glassy Ge₀.₅S₀.₃₈Sb₀.₁₂ by ML-HSE06 hybrid DFT (remark: a learned potential made the glass) → predicted band gap Eg excluding band-tail states 1.6 eV
(10-2)-oriented La₄WSi₅O₁₈ surface [No. 1], from the bulk band edges by ML-r2SCAN meta-GGA → IP 4.6 eV
Ga₃PtTe [No. 12] by ML-r2SCAN meta-GGA → E_form -0.4 eV atom⁻¹
GaSb(111)A deposited on trigonal La₂O₃(0001) by ML-r2SCAN+rVV10 with HSE06 band edges → band offset VBM(GaSb) − VBM(La₂O₃) 3.5 eV